Crystal & Symmetry & Theory & Remark & Result \\
\hline
Sc28TiRu3N16O16 & Cm & ML-r²SCAN & - & Young's modulus (Y) 328 GPa \\
Rh$_{13}$Al$_{3}$ & Amm2 & ML-r²SCAN & - & imaginary part of the interband dielectric function at 2 eV 29.3 \\
ScAl$_{3}$ (111) [Pm$\bar{3}$m]/K$_{2}$Te (111) [Fm$\bar{3}$m] & - & ML-r2SCAN+rVV10 with HSE06 band edges & this method failed a lab check & p-SBH 1.83 eV \\
CeNiTeP$_{3}$N$_{6}$ & P2$_{1}$ & ML-r2SCAN + SOC & - & valence-band spin-splitting coefficient α 0.1375 eV Å \\
ZrTi$_{2}$Ag$_{9}$ & R$\bar{3}$m & ML-r²SCAN & - & zero-point energy 22.4 meV/atom \\
CsFeCl$_{2}$F & P4/mmm & ML-r2SCAN+U shifted to the HSE06 gap & - & birefringence Δn at long wavelengths 0.057 \\
La2Zn2In2Pd13Pt & P3m1 & ML-r²SCAN & - & T$_{D}$ 245 K \\
NiAl$_{3}$Ga$_{2}$ & P4/mmm & ML-r²SCAN & - & optical absorption per unit volume of a small spherical particle in water between 700 and 1350 nm 2.48 μm²/μm³ \\
TaTi$_{6}$Zn$_{3}$Au$_{9}$N$_{4}$ & F$\bar{4}$3m & ML-r²SCAN & - & T$_{D}$ 285 K \\
Zn$_{6}$Pd$_{5}$Cu & Immm & ML-r²SCAN & - & imaginary part of the interband dielectric function at 1 eV 15.2 \\
Ni$_{2}$PtSe$_{6}$ & I4$_{1}$/a & ML-r2SCAN+rVV10 & - & Young's modulus (Y) 76 GPa \\
Na4Zn6N5 & Im-3 & ML-r²SCAN & - & Pugh's ratio B/G 1.93 \\